{"formula": "RbTlO (rubidium thallium oxide)", "sg": "I4/mmm, no. 139", "xc": "ML-r2SCAN", "heat of formation [eV per atom]": -1.03}
{"formula": "In3GaP4S12", "sg": "Pnma, no. 62", "xc": "ML-HSE06+D3", "heat of formation [eV per atom]": -0.42}